| Crystal | Space group | Method | Remark | Result |
|---|---|---|---|---|
| BiInO2 | Imma | ML-PBEsol | - | resistivity ρ at 300 K 19 uOhm cm |
| Al2BiSb | Pna2_1 | ML-r²SCAN+rVV10, without spin-orbit coupling, averaged at 300 K, over all directions | - | mean hole effective mass m_h* 0.4 m_0 |
| Tl4Se4BrCl12 | R3 | ML-r²SCAN+rVV10 | - | predicted band-gap energy 0.6 eV |
| InAs0.25P0.75/InAs0.125P0.875 on InSb(001) | - | ML-HSE06 with spin–orbit coupling | this method failed a lab check | barrier height for electrons going from InAs0.25P0.75 to InAs0.125P0.875 0.1 eV |